Compound, Space group, Functional, Stiffness coefficient c33 [GPa]
ordered Sr0.5Ca0.5WO4, P-42m, ML-r²SCAN+U, 109
zinc peroxide, I4_1/amd, ML-DFT-r2SCAN, 207
ScRh4Zn8, I4/mmm, ML-DFT-r2SCAN, 248
Ag2GaPd6, Immm, ML-DFT-r2SCAN, 201
RhSr2GeS5, P1, ML-DFT-r2SCAN, 74
Ti6Al9VCu4Pt5, I-4m2, ML-DFT-r2SCAN, 225
zircon-type europium orthovanadate, -, ML-DFT-r2SCAN, 301
SrV2Ti2, I4/mmm, ML-DFT-r2SCAN, 84
RbNaCdCl4, Pnma, ML-r²SCAN+rVV10, 33
Ti2OSe2, Pnma, ML-DFT-r2SCAN, 109
PdLi2O3, C2/m, ML-DFT-r2SCAN, 207
Sn8InLa2, P4/mmm, ML-DFT-r2SCAN, 71
Rh2IrAg3Zr4Y2, P4/mmm, ML-DFT-r2SCAN, 162
Ti4Fe3Ir, P4/mmm, ML-DFT-r2SCAN, 251
La2Al5Sn2Ru3, Pmm2, ML-DFT-r2SCAN, 164
DyCeS3, Pnma, ML-r²SCAN+rVV10, 129
Co3N2Se2, C2/m, ML-DFT-r2SCAN, 120
SrCa2Al2GeO8, P21/m, ML-DFT-r2SCAN, 187
Al2Pd5Ge, Pbam, ML-DFT-r2SCAN, 220
CoAl4USi3, P4/nmm, ML-DFT-r2SCAN, 207
Zn3Al3Sb2As3Se6, C222_1, ML-r²SCAN+rVV10, 82
Pt6Rh5Ru, Pnnm, ML-DFT-r2SCAN, 428
Sc4Al3Co, I4/mmm, ML-DFT-r2SCAN, 114
ZnScCrO4, Imma, ML-r²SCAN+U, 260